# Predictions of a model fitted to DFT for possibly hypothetical materials (not simulated directly)

- W2B on ZnO(0001): ML-DFT-r2SCAN interface energy per unit area 1.3 J m-2
- ZrTi5Zn5Rh [Cmm2]: ML-DFT-r2SCAN plasma energy ħω_p 2.0 eV
- HoScS3 [Pnma], (001) surface, from the bulk band edges: ML-DFT-HSE06 (remark: 4f levels left out) ionization energy 6.4 eV
- monoclinic Ta2Y2C3 [C2/m]: ML-DFT-r2SCAN ΔE_f -0.6 eV per atom